Estimates, from a fitted model

ML-estimated band gap [electron volts]:
P2YbO6 | 3.97
KLiMoO4 (P6_3, no. 173) | 4.40
Cs2PdN4O8 | 2.28
BaAl2GeSe6 | 2.54
BaCdSiSe4 | 3.03
ZnGaFe2AgO6 | 2.01
Zn3Te2MoO10 | 3.95
Sr3CoBi2As2O12 | 2.67
Ba2NbN3 | 2.27
Zn0.94Ga0.06P0.15S0.85 | 2.77
Sr0.99Ba0.01Br2 | 6.34
Tl6Pt(TeO5)2 | 2.05
Mo2.9Fe0.1Cl8 | 2.21
Pb0.04Li1.96S | 3.58
Li6Ho6Te4WO27 | 3.72
GaSbTe0.15 | 0.69
Sr0.8Ca0.2Ga2O4 | 4.75
Zn0.92B0.08Se | 2.59
Br1.51Cl1.49CsPb | 2.59
Zn2AsN3 | 2.85
Cr0.09Te3Bi1.91 | 0.15
CsVW2O8 | 2.04
Zn2.82Cd0.18Tb4S9 | 2.78
RbLaGeS4 | 3.44
Nb2O3 | 0.37
AlAs0.3P0.7 | 2.23
CeSb0.92Sn0.08S3 | 1.29
Na0.39K0.61AsSe2 | 1.89
Cu0.99Fe0.01O | 1.50
Sr2VP3 | 0.82
Ge0.42TePb0.58 | 0.49
LiTb0.9Y0.1O2 | 5.63